crystal, symmetry, theory, reflectance (dip in reflectance) [%]
Y2Be4Zn17Ru intermetallic, No. 160, ML-r2SCAN, 56.5
Y6Ge2P3Se, C2/m, ML-r2SCAN, 29.8
Ba2Ag2WTe5 (barium silver tungsten telluride), No. 166, ML-r2SCAN, 25.9
Sc2TaZnC, P4/mmm, ML-r2SCAN, 44.7